Machine-learning estimates, not calculations

With ML-predicted HSE06, we obtain for an oxygen dopant on an arsenic site next to interstitial fluorine (O_As–F_i) in gallium(III) arsenide a binding energy E_b (Fermi level at the conduction band minimum, positive if bound) of 0.58 eV.
With surrogate HSE06, we obtain for an indium dopant on a zirconium site next to a zinc dopant on a zirconium site (In_Zr–Zn_Zr) in monoclinic zirconium oxide [P2_1/c] a binding energy E_b (In_Zr′ + Zn_Zr′′ ⇌ (In_Zr–Zn_Zr)′′′, positive if bound) of -0.22 eV.
Calculations on Mg on In's site next to a vacancy of In in CuAu-I ordered InGaAs2 [P-4m2] (an ordered alloy) with ML-estimated HSE06 yield a binding energy E_b (Mg_In′ + V_In′ ⇌ (Mg_In–V_In)′′, positive if bound) of -0.13 eV.
With ML-predicted HSE06, we obtain for Cl on N's site next to Hf on Ga's site in wurtzite GaN [P63mc] a binding energy E_b (Cl_N^•• + Hf_Ga^• ⇌ (Cl_N–Hf_Ga)^•••, positive if bound) of -1.14 eV.
Calculations on a cadmium dopant on an yttrium site next to a lanthanum dopant on an yttrium site (Cd_Y–La_Y) in cubic yttrium(III) oxide with estimated HSE06 yield a binding energy E_b (Cd_Y′′′ + La_Y^× ⇌ (Cd_Y–La_Y)′′′, positive if bound) of 0.19 eV.
With ML-estimated HSE06, we obtain for Be on In's site next to Zn on In's site in bixbyite In2O3 [Ia-3] a binding energy E_b (Be_In^× + Zn_In′ ⇌ (Be_In–Zn_In)′, positive if bound) of 0.3 eV.
With estimated HSE06, we obtain for substitutional sulfur next to interstitial cobalt (S_C–Co_i) in cubic diamond (carbon) a binding energy E_b (neutral defects, positive if bound) of 2.08 eV.
With surrogate HSE06, we obtain for a carbon dopant on a hafnium site next to an antimony dopant on a zirconium site (C_Hf–Sb_Zr) in hafnium zirconate [Pc] (alloy in an ordered configuration) a binding energy E_b (Fermi level at the host's own trapped hole's level, positive if bound) of 0.2 eV.
Calculations on a cadmium dopant on a hafnium site next to a sulfur dopant on an oxygen site (Cd_Hf–S_O) in monoclinic hafnium dioxide [P2_1/c] with ML-HSE06 yield a binding energy E_b (Cd_Hf^× + S_O^•••• ⇌ (Cd_Hf–S_O)^••••, positive if bound) of 3.91 eV.
With surrogate HSE06, we obtain for a carbon dopant on a nitrogen site next to a lanthanum dopant on an aluminum site (C_N–La_Al) in aluminium nitride a binding energy E_b (C_N^•••• + La_Al^• ⇌ (C_N–La_Al)^•••••, positive if bound) of 1.67 eV.
With surrogate HSE06, we obtain for a nitrogen dopant on an oxygen site next to interstitial chlorine (N_O–Cl_i) in rutile titania [P4_2/mnm] a binding energy E_b (N_O^••••• + Cl_i^• ⇌ (N_O–Cl_i)^••••••, positive if bound) of 0.4 eV.
Calculations on Be on Al's site next to Sc on Al's site in alpha-Al2O3 [R-3c] with ML-predicted HSE06 yield a binding energy E_b (Be_Al^× + Sc_Al^× ⇌ (Be_Al–Sc_Al)^×, positive if bound) of 0.32 eV.
With surrogate HSE06, we obtain for Nb on Zn's site next to interstitial Cr in wurtzite ZnO [P63mc] a binding energy E_b (Nb_Zn^• + Cr_i^• ⇌ (Nb_Zn–Cr_i)^••, positive if bound) of 0.16 eV.
With surrogate HSE06, we obtain for a phosphorus dopant on a sulfur site next to interstitial sodium (P_S–Na_i) in zinc-blende ZnS [F-43m] a binding energy E_b (neutral defects, positive if bound) of 3.3 eV.
Calculations on a silicon dopant on a germanium site next to interstitial beryllium (Si_Ge–Be_i) in alpha-quartz germanium oxide [P3_121] with ML-predicted HSE06 yield a binding energy E_b (Si_Ge^× + Be_i^•• ⇌ (Si_Ge–Be_i)^••, positive if bound) of 0.07 eV.
With surrogate HSE06, we obtain for In on Mo's site next to O on S's site in 2H-MoS2 [P63/mmc] a binding energy E_b (In_Mo′′ + O_S^× ⇌ (In_Mo–O_S)′′, positive if bound) of 0.31 eV.
Calculations on a gallium dopant on a phosphorus site next to the indium self-interstitial (Ga_P–In_i) in indium(III) phosphide with ML-HSE06 yield a binding energy E_b (Fermi level at the valence band maximum, positive if bound) of 0.25 eV.
Calculations on a vacancy of Si next to interstitial Ni in HfSiO4 [I41/amd] with surrogate HSE06 yield a binding energy E_b (Fermi level in the middle of the gap, positive if bound) of 4.01 eV.
Calculations on a silver dopant on a tungsten site next to a magnesium dopant on a tungsten site (Ag_W–Mg_W) in 2H-tungsten disulphide [P6_3/mmc] with estimated HSE06 yield a binding energy E_b (neutral defects, positive if bound) of 1.22 eV.
Calculations on a beryllium dopant on a lanthanum site next to a scandium dopant on a lanthanum site (Be_La–Sc_La) in A-lanthanum(III) oxide with ML-HSE06 yield a binding energy E_b (neutral defects, positive if bound) of 0.23 eV.
Calculations on a fluorine dopant on an oxygen site next to a gallium dopant on a nitrogen site (F_O–Ga_N) in sinoite (disilicon dinitride oxide) with estimated HSE06 yield a binding energy E_b (Fermi level in the middle of the gap, positive if bound) of 0.81 eV.
Calculations on an aluminum dopant on a silicon site next to a niobium dopant on a silicon site (Al_Si–Nb_Si) in β-trisilicon tetranitride [P6_3/m] with ML-HSE06 yield a binding energy E_b (Al_Si′ + Nb_Si^• ⇌ (Al_Si–Nb_Si)^×, positive if bound) of 0.68 eV.
With ML-predicted HSE06, we obtain for substitutional tellurium next to interstitial vanadium in germanium a binding energy E_b (neutral defects, positive if bound) of 0.64 eV.
With estimated HSE06, we obtain for an antimony dopant on a gallium site next to an indium-site vacancy (Sb_Ga–V_In) in indium gallium zinc oxide [P2/m] (alloy in an ordered configuration) a binding energy E_b (Sb_Ga^•• + V_In′′′ ⇌ (Sb_Ga–V_In)′, positive if bound) of 1.94 eV.
Calculations on As on Ca's site next to Hf on Ca's site in CaF2 [Fm-3m] with ML-HSE06 yield a binding energy E_b (Fermi level at the conduction band minimum, positive if bound) of 1.23 eV.
With ML-predicted HSE06, we obtain for a fluorine dopant on an arsenic site next to a silicon dopant on a boron site (F_As–Si_B) in cubic boron monoarsenide a binding energy E_b (F_As′′ + Si_B^• ⇌ (F_As–Si_B)′, positive if bound) of 2.44 eV.
With ML-estimated HSE06, we obtain for a germanium dopant on a tungsten site next to a rhenium dopant on a tungsten site (Ge_W–Re_W) in 2H-tungsten(IV) selenide a binding energy E_b (Ge_W′′ + Re_W^• ⇌ (Ge_W–Re_W)′, positive if bound) of 0.77 eV.
With ML-predicted HSE06, we obtain for C on O's site next to interstitial N in alpha-quartz SiO2 [P3221] a binding energy E_b (C_O^× + N_i^• ⇌ (C_O–N_i)^•, positive if bound) of 4.45 eV.
With ML-HSE06, we obtain for calcium replacing boron next to zinc replacing boron in h-BN a binding energy E_b (Ca_B^• + Zn_B^× ⇌ (Ca_B–Zn_B)^•, positive if bound) of 1.22 eV.
With ML-HSE06, we obtain for a hafnium dopant on a tin site next to a lithium dopant on a tin site (Hf_Sn–Li_Sn) in rutile stannic oxide a binding energy E_b (Hf_Sn^× + Li_Sn′′ ⇌ (Hf_Sn–Li_Sn)′′, positive if bound) of 0.62 eV.
With estimated HSE06, we obtain for Bi on Si's site next to interstitial Cl in diamond cubic Si [Fd-3m] a binding energy E_b (neutral defects, positive if bound) of 0.58 eV.
With surrogate HSE06, we obtain for a magnesium dopant on a silicon site next to interstitial lithium (Mg_Si–Li_i) in 4H-carborundum a binding energy E_b (Mg_Si′ + Li_i^• ⇌ (Mg_Si–Li_i)^×, positive if bound) of 1.16 eV.